Within ML-r2SCAN+rVV10, tetragonal Ba6Th5Te16 in I4/mmm is found to have an effective mass of holes of 0.98 m0.

cubic MgCd3O4 in P-43m was studied in ML-DFT (r2SCAN), where its effective mass of holes equals 2.05 m0.

Within ML-r2SCAN+rVV10, trigonal Hg3SnTe2F6 in P-3m1 is found to have an effective mass of holes of 2.23 m0.

trigonal Cu3AsO4 in P-3m1 was studied in ML-DFT (r2SCAN), where its effective mass of holes equals 4.8 m0.

Within ML-r2SCAN+rVV10, averaged at 300 K, PrBr2F in P21/m is found to have a direction-averaged hole mass of 1.72 m0.

Within ML-DFT (r2SCAN), K3LaSb2O12 in R3c is found to have an effective mass of holes of 9.9 m0.

tetragonal BaNaGa3Se6 in P4/nbm was studied in ML-r2SCAN+rVV10, where its effective mass of holes equals 1.11 m0.

Within ML-DFT (r2SCAN), Al2ZnInBiS7 in C2/c is found to have an effective mass of holes of 1.61 m0.

monoclinic NaSbO2(OH)2 in C2/c was studied in ML-r2SCAN+rVV10, where its effective mass of holes equals 9.3 m0.

Within ML-r2SCAN+rVV10, monoclinic C2H3KN4O4 in P21/c is found to have an effective mass of holes of 15.2 m0.

triclinic Sn2H18N18 in P-1 was studied in ML-r2SCAN+rVV10, where its effective mass of holes equals 7.1 m0.

Within ML-r2SCAN+rVV10, monoclinic C13H18I2O in P21 is found to have an effective mass of holes of 7.2 m0.

Within ML-HSE06 with spin-orbit coupling where it matters, averaged at 300 K, over all directions, rhombohedral Li4Ti3S8 in R-3m (carriers: holes) is found to have an average hole effective mass (HSE06) of 0.44 m0.

triclinic Co(SO4)2 in P1 was studied in ML-r2SCAN+U, where its effective mass of holes equals 11.8 m0.

Within ML-r2SCAN, without spin-orbit coupling, averaged at 300 K, over all directions, cubic Ca2Sn3O8 in P4332 is found to have a direction-averaged hole mass of 11.7 m0.

orthorhombic Ba3NBr3 in C222 was studied in ML-r2SCAN+rVV10, where its effective mass of holes equals 6.4 m0.

Ga4WFe3O12 in P1 was studied in ML-r2SCAN+U, where its effective mass of holes equals 24.7 m0.

Within ML-DFT (r2SCAN), triclinic Gd2BiAuO6 in P-1 is found to have an effective mass of holes of 1.67 m0.

orthorhombic MgAl4Se7 in Pmn21 was studied in ML-r2SCAN+rVV10, where its effective mass of holes equals 2.23 m0.

Within ML-r2SCAN+U+rVV10, trigonal InMo3I3Cl4 in P-31c is found to have an effective mass of holes of 3.7 m0.

hexagonal KHfSe2F in P63mc was studied in ML-r2SCAN+rVV10, averaged at 300 K, where its direction-averaged hole mass equals 0.59 m0.

Within ML-r2SCAN+U, monoclinic LiLu(SeO4)2 in C2/m is found to have an effective mass of holes of 3.7 m0.

Within ML-r2SCAN+rVV10, monoclinic C12H18Br4 in Cc is found to have an effective mass of holes of 6.9 m0.

Within ML-r2SCAN+rVV10, orthorhombic NaLiAlAgP2 in Cmce is found to have an effective mass of holes of 0.56 m0.